Surrogate-model predictions (not simulated directly):

[ML-r2SCAN meta-GGA] a-Si0.71Mg0.17Al0.12Ox (remark: a learned potential made the glass): estimated bandgap with tail states = 4.57 eV
[ML-r2SCAN meta-GGA] a-Al0.72Si0.21Sc0.07Ox (remark: a learned potential made the glass): estimated bandgap with tail states = 4.32 eV
[ML-r2SCAN+D3] a-S0.65Pd0.14Si0.13Te0.08 (remark: a learned potential made the glass): estimated Eg (without band tails) = 1.64 eV
[ML-r2SCAN+D3] a-As0.87S0.13 (remark: a learned potential made the glass): estimated Eg (without band tails) = 1.39 eV